Neural-network predictions for materials that may not exist (not first-principles results):

When the interface between Ga(010) and Ti-terminated PbTiO3(100) is calculated with ML-r²SCAN+rVV10 with HSE06 band edges, the n-type Schottky barrier height is 0.82 eV. When the interface between CuPd(110) and YPO4(100) is calculated with ML-r²SCAN+rVV10 with HSE06 band edges, the n-type Schottky barrier height is 4.00 eV.